# Surrogate-model predictions for possibly hypothetical materials (not simulated directly)

Calculations on a Zr-on-Tm antisite defect in Zr2Tm2O7 [Fd-3m] with ML-r2SCAN with HSE06 band edges (remark: further charges may be stable; 4f levels left out) yield a transition level above valence band (+1/0) of 4.0 eV.

With ML-r2SCAN with HSE06 band edges, we obtain for an O-on-Te antisite defect in LaYO2Te [Pm] (remark: further charges may be stable) a transition level above valence band (+1/0) of 0.2 eV.

Calculations on a Ti substitutional on Al in Al2BaC2 [Amm2] with ML-DFT-HSE06 (remark: further charges may be stable) yield a transition level above valence band (+1/0) of 1.1 eV.

With ML-DD-RSH-CAM, we obtain for a N monovacancy in Te9H7NO4Co [C2/c] (remark: further charges may be stable) a transition level above valence band (+1/0) of 0.6 eV.